Output of a DFT surrogate for possibly hypothetical materials (not first-principles results):

[ML-r2SCAN+rVV10] a-Sb26Ge26Se24Te24 (remark: a learned potential made the glass): formation energy = -0.02 eV/atom